Compound, Functional, Volumetric mass density [g cm⁻³]
a-Ge13Si6As10Te71, an ML model of a learned potential, 5.18
a-Si11As27S62, an ML model of a learned potential, 2.47
amorphous Mg46Si32Sr22 oxide, an ML model of a learned potential, 3.25
a-Te24Se76, an ML model of a learned potential, 4.61
amorphous 39Sc2O3·38Al2O3·23Ga2O3, an ML model of a learned potential, 3.64
a-Ge33As24S43, an ML model of a learned potential, 3.58
a-Ge30Sb4Se25S41, an ML model of a learned potential, 3.23
a-Ge17As19Sb16Te48, an ML model of a learned potential, 5.49
amorphous Sr59Si41 oxynitride with 24% N, an ML model of a learned potential, 3.90
a-Si0.56Mg0.44O1.337N0.149, an ML model of a learned potential, 2.64
amorphous 78.8SiO2·15.2La2O3·6.1Ta2O5, an ML model of a learned potential, 3.83
amorphous As46Se54, an ML model of a learned potential, 4.25
a-Ge37Sb6Se24S33, an ML model of a learned potential, 3.90
amorphous Sb27Se73, an ML model of a learned potential, 5.01
a-As45Se55, an ML model of a learned potential, 4.25
amorphous 45.8Al2O3·23.7La2O3·22SiO2·8.5TiO2, an ML model of a learned potential, 3.99
a-Ge11Si42Sb8Te31Se8, an ML model of a learned potential, 4.32
amorphous Si49Ta30V21 oxynitride with 40% N, an ML model of a learned potential, 4.69
amorphous 31.9Al2O3·44.9MgO·13Ta2O5·10.1SiO2, an ML model of a learned potential, 4.18
a-Ge53Sb11Te36, an ML model of a learned potential, 5.36
amorphous Ga74Sr26 oxide, an ML model of a learned potential, 4.23
a-La0.66Ge0.34O0.979N0.461, an ML model of a learned potential, 5.59
amorphous 68.9SiO2·21.9MgO·9.3Al2O3, an ML model of a learned potential, 2.41
a-As56Se44, an ML model of a learned potential, 4.30
amorphous 73.5SiO2·15.1Sc2O3·5.4La2O3·6MgO, an ML model of a learned potential, 3.02
amorphous Si24Sb19Se43S14, an ML model of a learned potential, 3.53
amorphous 44.5Al2O3·23.5Ta2O5·31.9SiO2, an ML model of a learned potential, 4.26
amorphous 43SiO2·36MgO·21GeO2, an ML model of a learned potential, 2.78
amorphous 82.4SiO2·15.9La2O3·1.8Ta2O5, an ML model of a learned potential, 3.54
amorphous 59.8Ta2O5·29.1SiO2·11.1La2O3, an ML model of a learned potential, 6.07
a-Ge44Si10Sb19Te19Se8, an ML model of a learned potential, 5.03
amorphous 64.6SiO2·23.4Y2O3·8.9TiO2·3.2Ta2O5, an ML model of a learned potential, 3.76